Formula, Symmetry, System, Method, Formation energy E_f [eV]
monoclinic RbNbS5, P21/c, "neutral Rb vacancy, Rb-rich", ML-r²SCAN, 3.8